Estimated by a model fitted to DFT

| formula | method | remark | separation work [J m-2] |
|---|---|---|---|
| hexagonal Co(0001)/In₂Ge₂O₇(110) junction | ML-r2SCAN+rVV10 | this method failed a lab check: work of separation | 1.58 |